Estimated by a model fitted to DFT

* zircon, ZrSiO4, potassium interstitial beside a V_Zr vacancy: ML-estimated HSE06 (remark: shallow levels aren't counted) -1/-3 ionization level above the VBM 1.86 eV
* orthorhombic Si2N2O, B on Si's site next to F on N's site: ML-predicted HSE06 (remark: shallow levels aren't counted) E_C − ε(-1/-3) 0.17 eV
* alpha-quartz GeO2 (P3121), Li_i-O_i complex: estimated HSE06 (remark: shallow levels aren't counted) position of the 0/-1 level above the VBM 2.88 eV
* HfZrO4 (Pc), Ga on Hf's site next to Sc on Zr's site, an ordered alloy: ML-predicted HSE06 energy gain upon Ga_Hf(-3) + Sc_Zr(-1) → Ga_Hf–Sc_Zr(-4) -0.3 eV
* alpha-CaF2, Sc_Ca-Ni_i pair: ML-HSE06 (remark: shallow levels aren't counted) transition level above valence band (+2/+1) 4.61 eV
* InP (F-43m), vanadium migration by the interstitial mechanism, zinc-blende, charge +3: surrogate r2SCAN migration barrier 1.41 eV
* NiSi2, As(Ni) diffusing via V(Ni), fluorite-type: ML-r2SCAN migration energy 3.16 eV
* θ-Al2O3, Fe substituting for Al immediately neighbouring the Zn-on-Al substitution: ML-estimated HSE06 (remark: shallow levels aren't counted) transition level above valence band (+1/0) 0.69 eV
* 4H-SiC (P63mc), Ti replacing a Si atom beside In on the C site: ML-HSE06 equilibrium binding energy at the conduction band's bottom 0.44 eV
* diamond-cubic Ge (Fd-3m), interstitial Ni beside Al replacing a Ge atom: ML-predicted HSE06 binding energy of the pair in charge state 0 0.46 eV
* silicon, Mo in place of one Si atom beside In replacing a Si atom: ML-predicted HSE06 binding energy (positive if they attract) (between neutral defects) 1.6 eV
* 2H-WSe2 (P63/mmc), one Zr atom in place of a host W atom paired with the Re-on-W substitution at nearest-neighbour distance: ML-HSE06 fixed-charge binding energy (q = -1) 0.87 eV
* wurtzite AlN, Hf_Al-Mn_Al complex: estimated HSE06 (remark: shallow levels aren't counted) (0/-1) level measured from the valence band maximum 5.14 eV
* ferroelectric orthorhombic HfO2, Si on Hf's site next to interstitial C: estimated HSE06 (remark: shallow levels aren't counted) energy of the +4/+2 transition above the valence band top 2.88 eV
* monoclinic ZrO2, Hf-on-Zr substitution and the Na-on-Zr substitution side by side: ML-estimated HSE06 complex binding energy, Hf_Zr(0) + Na_Zr(+1) → Hf_Zr–Na_Zr(+1) -0.06 eV
* zinc-blende GaAs, Li_Ga-Ni_i pair: ML-estimated HSE06 reaction energy gain for Li_Ga(-1) + Ni_i(0) → Li_Ga–Ni_i(-1) 1.02 eV
* wurtzite GaN, Ca_Ga-Re_Ga complex: estimated HSE06 complex binding energy for total charge -1 0.29 eV
* zircon-type HfSiO4, lanthanum at a silicon site paired with the hafnium vacancy: ML-estimated HSE06 binding energy (positive if they attract) (La_Si(+1) + v_Hf(0) → La_Si–v_Hf(+1)) 3.6 eV
* molybdenite (MoS2) (P63/mmc), nearest-neighbour configuration of As on the S sublattice and Na occupying one Mo site: ML-predicted HSE06 (remark: shallow levels aren't counted) energy of the -2/-3 transition above the valence band top 1.32 eV
* cubic BAs (F-43m), Y on B's site next to interstitial vanadium (V, which isn't a vacancy): ML-HSE06 association energy (Y(B)^{×} + vanadium(i)^{•} → (Y(B)-vanadium(i))^{•}, isolated defects minus complex) 0.5 eV
* zinc-blende AlAs, Be on Al's site next to Sc on Al's site: ML-HSE06 binding energy (positive if they attract) (between neutral defects) 0.06 eV
* low quartz (SiO2), Y on Si's site next to interstitial K: ML-HSE06 pair binding energy (Y_Si(+1) + K_i(+1) → Y_Si–K_i(+2)) 0.33 eV
* ZnTe, +1 state of diffusing Au interstitials, zinc-blende: ML-estimated r2SCAN migration barrier 0.37 eV
* β-Ga2O3, Na_Ga-Ni_i complex: ML-estimated HSE06 (remark: shallow levels aren't counted) transition level above valence band (+2/+1) 0.42 eV